Surrogate-model predictions

- α-quartz SiO2 (P3221), S_O-N_i pair: estimated HSE06 binding energy (Fermi level at the conduction band's bottom) 0.39 eV
- beta-Ga2O3 (C2/m), F_i-Na_i complex: ML-estimated HSE06 charge-conserving binding energy for F_i(-1) + Na_i(+1) → F_i–Na_i(0) 0.85 eV
- α-Al2O3 (R-3c), complex of chlorine replacing an oxygen atom and phosphorus on the oxygen site: ML-predicted HSE06 binding energy of the neutral pair 5.24 eV
- diamond (C), Cr interstitial immediately neighbouring a single Na atom replacing C: ML-predicted HSE06 complex binding energy for total charge 0 5.68 eV
- silicon, V_Si vacancy next to an extra, interstitial beryllium atom: ML-HSE06 charge-conserving binding energy for v_Si(0) + Be_i(+1) → v_Si–Be_i(+1) 2.18 eV
- SiGe, ordered as zinc blende (the real alloy is random), Be-on-Ge substitution adjacent to the Li interstitial: ML-predicted HSE06 binding energy when E_F lies at the conduction band's bottom 0.83 eV
- wurtzite AlN (P63mc), one Be atom in place of a host Al atom immediately neighbouring Sc occupying one Al site: estimated HSE06 binding energy for all-neutral constituents 0.12 eV
- anatase TiO₂ (I4₁/amd), interstitial fluorine complexed with interstitial vanadium: ML-HSE06 binding energy (Fermi level at the conduction band minimum, positive = bound) 0.23 eV
- β-Si3N4, In at a Si site paired with Sn on the Si site: ML-estimated HSE06 neutral binding energy -0.02 eV
- monoclinic HfO2 (P21/c), nearest-neighbour configuration of an extra Cr atom between lattice sites and interstitial Cu: surrogate HSE06 binding energy of the pair in charge state -1 0.81 eV
- wurtzite ZnO, first-neighbour pair formed by Be on the Zn sublattice and Al occupying one Zn site: ML-predicted HSE06 binding energy evaluated at the conduction band's bottom -0.02 eV
- 4H-SiC, Mg substituting for Si and B at a site normally held by C on neighbouring sites: ML-predicted HSE06 fixed-charge binding energy for B_C(0) + Mg_Si(0) → B_C–Mg_Si(0) 1.4 eV
- monoclinic ZrO2, complex of a single Sc atom replacing Zr and the Ba-on-Zr substitution at nearest-neighbour separation: estimated HSE06 binding energy of the neutral pair 1.03 eV
- quartz-type GeO2, C on O's site next to interstitial F: ML-predicted HSE06 binding energy (positive if they attract) (C_O(-2) + F_i(-1) → C_O–F_i(-3)) -0.82 eV
- Hf0.5Zr0.5O2 in hafnia's polar orthorhombic form, with Hf and Zr in alternate (001) planes, complex of Si substituting for O and a Co_i interstitial: ML-estimated HSE06 binding energy when E_F lies at the conduction band's bottom 0.6 eV
- fluorite CaF2, As on F's site next to Be on Ca's site: estimated HSE06 pair binding energy for a Fermi level at mid-gap 2.07 eV